Estimates for ideal, clean interfaces

a CaCN$_2$(01$\bar{1}$2) [R$\bar{3}$m]/SiO$_2$(10$\bar{1}$0) [P3$_2$21] junction was studied in ML-predicted r²SCAN+rVV10, where its ideal work of separation equals 2.26 J m-2.

a LaCu$_2$(10$\bar{1}$1) [P6/mmm]/Cu(110) [Fm$\bar{3}$m] junction was studied in ML-predicted r²SCAN+rVV10, where its ideal work of separation equals 2.6 J m-2.

Within ML-predicted r²SCAN+rVV10, a ThNi$_2$(10$\bar{1}$1) [P6/mmm]/PrMg$_2$(110) [Fd$\bar{3}$m] junction is found to have an ideal work of separation of 2.46 J m-2.

R-3m RbSmSe2(0001) on R-3m RbLuO2(0001) was studied in ML-predicted r²SCAN+rVV10, where its ideal work of separation equals 0.48 J m-2.

Within ML-predicted r²SCAN+rVV10, a Pd(110) [Fm$\bar{3}$m]/GaPO$_4$(10$\bar{1}$2) [P3$_1$21] junction (remark: this method failed a lab check: work of separation) is found to have an ideal work of separation of 1.55 J m-2.

Within ML-predicted r²SCAN+rVV10, a TiAl(001) [P4/mmm]/AgScSe$_2$(0001) [P$\bar{3}$m1] junction (remark: this method failed a lab check: work of separation) is found to have an ideal work of separation of 2.32 J m-2.

an AgScO$_2$(0001) [R$\bar{3}$m]/Si$_2$N$_2$O(100) [Cmc2$_1$] junction was studied in ML-predicted r²SCAN+rVV10, where its ideal work of separation equals 1.41 J m-2.

Within ML-predicted r²SCAN+rVV10, a Ta(110) [Im$\bar{3}$m]/MgTe(11$\bar{2}$0) [P6$_3$mc] junction (remark: this method failed a lab check: work of separation) is found to have an ideal work of separation of 1.59 J m-2.

Within ML-predicted r²SCAN+rVV10, a BeTe(100) [F$\bar{4}$3m]/Si(100) [Fd$\bar{3}$m] junction is found to have an ideal work of separation of 1.28 J m-2.

Within ML-predicted r²SCAN+rVV10, an AgScSe$_2$(10$\bar{1}$0) [P$\bar{3}$m1]/InGaO$_3$(0001) [P6$_3$/mmc] junction is found to have an ideal work of separation of 0.97 J m-2.

I23 Bi12SiO20(100) on Fm-3m SnTe(100) was studied in ML-predicted r²SCAN+rVV10, where its ideal work of separation equals 0.69 J m-2.

Within ML-predicted r²SCAN+rVV10, an Ag(100) [Fm$\bar{3}$m]/NdOCl(001) [P4/nmm] junction (remark: this method failed a lab check: work of separation) is found to have an ideal work of separation of 0.45 J m-2.

Within ML-predicted r²SCAN+rVV10, Im-3m W(110) on Pm-3m MgAu(100) is found to have an ideal work of separation of 3.07 J m-2.

Within ML-predicted r²SCAN+rVV10, F-43m AlP(110) on C2/c ZnSiO3(110) is found to have an ideal work of separation of 0.86 J m-2.

Within ML-predicted r²SCAN+rVV10, Fd-3m LiZn(111) on P-6m2 ZrTe(11-20) is found to have an ideal work of separation of 1.2 J m-2.

an AuSn(10$\bar{1}$0) [P6$_3$/mmc]/Os(0001) [P6$_3$/mmc] junction was studied in ML-predicted r²SCAN+rVV10, where its ideal work of separation equals 2.86 J m-2.